At the ML-r2SCAN meta-GGA level, the tetragonal MnNb₄Te₄(0 0 1) surface (P4/m) shows a γ_surf of 0.1 J m-2.

According to ML-r2SCAN meta-GGA, the orthorhombic Mg₃UN₄(1 0 0) surface (Cmmm) has a γ_surf of 1.0 J m-2.

At the ML-r2SCAN meta-GGA level, the trigonal RbGeIO₆(0001) surface (P312) shows a γ_surf of 0.4 J m-2.

According to ML-r2SCAN meta-GGA, the (010) surface of Ba4NpZn3Si4 (Pmm2) has a γ_surf of 0.6 J m-2.

At the ML-r²SCAN+U level, the (503) surface of Sr6Ca3Mg2NiO16 (Im-3) shows a γ_surf of 1.0 J m-2.

According to ML-r²SCAN+D4, the orthorhombic SeO₂(1 0 0) surface (P2₁2₁2₁) has a γ_surf of 0.3 J m-2.

According to ML-r2SCAN meta-GGA, the (101) surface of Rh2Cr (I4/mcm) has a γ_surf of 2.4 J m-2.

At the ML-r2SCAN meta-GGA level, the orthorhombic Y₃Cu₈Al₃(1 0 0) surface (Immm) shows a γ_surf of 1.5 J m-2.

According to ML-r2SCAN meta-GGA, the hexagonal MnSn₂Si(10-10) surface (P6₃/mmc) has a γ_surf of 0.7 J m-2.

According to ML-r2SCAN meta-GGA, the trigonal Li₂PuN₂(10-10) surface (P-3m1) has a γ_surf of 0.9 J m-2.

At the ML-r²SCAN+rVV10 level, the tetragonal HfZn₆Bi₃Au₄(1 2 1) surface (P4/m) shows a γ_surf of 0.8 J m-2.

According to ML-r2SCAN meta-GGA, the cubic CaIn(1 1 1) surface (Pm-3m) has a γ_surf of 0.8 J m-2.

At the ML-r2SCAN meta-GGA level, the (001) surface of Tb3Ag7Sb4 (C2/m) shows a γ_surf of 0.8 J m-2.

At the ML-r²SCAN+rVV10 level, the orthorhombic La₃BN₂(0 0 1) surface (Pmmn) shows a γ_surf of 0.8 J m-2.

At the ML-r2SCAN meta-GGA level, the rhombohedral InSn₆Rh₃Au₄(13-41) surface (R32) shows a γ_surf of 0.8 J m-2.

According to ML-r²SCAN+rVV10, the (10-10) surface of RaSr2S3 (P-3m1) has a γ_surf of 1.0 J m-2.